Hf2Mg4Cd4Se7S6 in Pbca, S vacancy, in the growth that favours it most / ML-r2SCAN with HSE06 band edges (remark: further charges may be stable) / E_form (E_F at midgap) 1.72 eV
AuIrCdSiSe4 in I-4, Cd on the Au site (Cd_Au), in the growth environment that most promotes this defect / ML-r2SCAN with HSE06 band edges (remark: further charges may be stable) / E_form (E_F at midgap) 0.24 eV
Ba3SrO4 in Pm-3m, interstitial H, in the growth that favours it most / ML-r2SCAN with HSE06 band edges (remark: further charges may be stable) / E_form (E_F at midgap) 0.46 eV
Cu2CdGeTe2S2 in C2, Al on Cu's site, in the growth that favours it most / ML-r2SCAN with HSE06 band edges (remark: further charges may be stable) / E_form (E_F at midgap) 1.83 eV
SrSiN2 in P21/c, substitutional Li on the Sr site (Li_Sr), in the growth environment that most promotes this defect / ML-r2SCAN with HSE06 band edges (remark: further charges may be stable) / E_form (E_F at midgap) 0.90 eV
ScPSe3S in P-1, Cu on Sc's site, in the growth that favours it most / ML-r2SCAN+rVV10 with HSE06 band edges (remark: further charges may be stable) / E_form (E_F at midgap) 0.99 eV
SnGe2O6 in P42/mnm, interstitial H atom (H_i) / an ML model of the study of a defect (r2SCAN, against HSE06's band edges) (remark: further charges may be stable) / ΔH_f of the defect at E_F = E_VBM + E_g/2 in its most favorable growth limit -0.20 eV
Ba3Sc2O6 in P-4m2, missing O atom (v_O), in the growth environment that most promotes this defect / ML-r2SCAN with HSE06 band edges (remark: further charges may be stable) / E_form (E_F at midgap) -1.89 eV
CdS in P63mc, substitutional O on the S site (O_S), in the growth environment that most promotes this defect / ML-r2SCAN+rVV10 with HSE06 band edges (remark: further charges may be stable) / E_form (E_F at midgap) 0.57 eV
HfS3 in P21/m, substitutional Se on the S site (Se_S), in the growth environment that most promotes this defect / ML-r2SCAN+rVV10 with HSE06 band edges (remark: further charges may be stable) / E_form (E_F at midgap) 0.14 eV
Ga4As3P in P-43m, Zn on Ga's site / an ML model of the study of a defect (r2SCAN, against HSE06's band edges, with one trapped carrier's self-interaction removed) (remark: further charges may be stable) / ΔH_f of the defect at E_F = E_VBM + E_g/2 in its most favorable growth limit -0.19 eV
Ba4Y2AlGaSe10 in Cmc21, missing Se atom (v_Se), in the growth environment that most promotes this defect / ML-r2SCAN+rVV10 with HSE06 band edges (remark: further charges may be stable) / E_form (E_F at midgap) 1.17 eV